Output of a DFT surrogate for known or invented materials (not first-principles results):

## Ti2NbMo5 (I4/mmm, tetragonal), (301)-oriented surface
ML-RPBE results
DFT-RPBE adsorption energy E_ads of H: -0.82 eV

## In0.125Ga0.875Sb/In0.3125Al0.625Ga0.0625As0.9375P0.0625 heterojunction grown on InAs(110)
ML-HSE06 with spin–orbit coupling results
remark: this method failed a lab check
conduction band offset of In0.3125Al0.625Ga0.0625As0.9375P0.0625 with respect to In0.125Ga0.875Sb: -0.36 eV

## GaSb/In0.5Al0.5Sb heterojunction grown on InAs(110)
ML-HSE06 with spin–orbit coupling results
remark: this method failed a lab check
conduction band offset of In0.5Al0.5Sb with respect to GaSb: 0.20 eV

## Mn2Hf3MoN3 (Cmme, orthorhombic), (001)-oriented surface
ML-RPBE results
DFT-RPBE adsorption energy E_ads of F: -1.58 eV

## amorphous Ge9Ga4Te38Se49
an ML model of a learned potential results
ρ: 4.83 g cm⁻³

## CuZn3InSe5 (P1), Mn on In's site
ML-r2SCAN with HSE06 band edges results
remark: further charges may be stable
(0/-1) level relative to the valence band maximum: 0.48 eV

## HfReC (P3, trigonal)
ML-r²SCAN results
bulk modulus B: 280 GPa

## Ra2OIF (C2/m, monoclinic)
ML-r2SCAN+rVV10 results
formation energy from the elements: -2.98 eV atom⁻¹

## CsF(100) contacted by Au(100)
ML-r2SCAN+rVV10 with HSE06 band edges results
remark: this method failed a lab check
Schottky barrier height for electrons: 4.46 eV

## dizinc stannate (Zn2SnO4) (Imma, orthorhombic)
ML-r²SCAN results
shear elastic modulus: 64 GPa

## Ra8Ga2Sb16O49 (P1, triclinic)
ML-r²SCAN results
static dielectric constant ε_0: 12.4

## Lu6In5CrO18 (Cm, monoclinic), (010)-oriented surface, from the bulk band edges
ML-HSE results
ionisation energy: 5.92 eV

## TlMg7Zn6Te7Se7 (R3, rhombohedral)
ML-r²SCAN results
formation energy from the elements: -0.94 eV atom⁻¹

## Ba3HfO5 (P4/nmm), K on O's site
ML-r2SCAN with HSE06 band edges results
remark: further charges may be stable
(0/-1) level relative to the valence band maximum: 3.83 eV

## β-Al1.5Ga0.5O3/β-Al1.25In0.5Ga0.25O3 on β-Ga2O3(−201)
an ML model of a dielectric-dependent hybrid with spin–orbit coupling results
remark: this method failed a lab check
conduction band offset of β-Al1.25In0.5Ga0.25O3 with respect to β-Al1.5Ga0.5O3: -0.58 eV

## Al3Ru on amorphous Al2O3 with 7 O/nm² between them
ML-r²SCAN results
remark: a learned potential made the glass
unrelaxed W_sep: 2.78 J m-2